Estimates, from a fitted model

# ML-estimated Debye temperature [K]; ML-estimated heat conductivity [W m⁻¹ K⁻¹]; ML-estimated ΔH_f [eV per atom]; ML-estimated volume modulus [GPa]; ML-estimated highest phonon frequency [meV]
CuRh2Se3.77Te0.23: 194 1.7 -0.44 95 33
FeS0.0963Se0.8667 (P4/nmm, tetragonal): 211 3.5 -0.38 33.8 41
As4Se10: 159 1.3 -0.08 13.6 37
CdZr: 261 29 -0.18 89 23
Ca2ZnSi3: 430 11 -0.45 64 49
Na0.12Ca0.88Cu3Ru4O12: 514 5.9 -1.27 228 83
Ar0.95Mo0.05: 111 3.1 -0.75 3.56 35
TaHgP2: 234 11 -0.42 101 50
Cr7S3: 439 4.8 -0.48 118 48
Yb2Ge3Ir (P6/mmm): 240 4.2 -0.77 104 33
SmPtBr: 178 2.2 -1.53 47.9 25
Ca3Ti2Al2Ge5: 370 6.8 -0.60 74 44
LaNi2P0.57Ge1.43: 330 15 -0.80 116 37
Zr1.74Cr1.26: 284 4.2 -0.05 108 33
LaCo4Ge4: 400 15 -0.45 132 40
Ti0.05Mn0.95V: 477 23 -0.28 133 38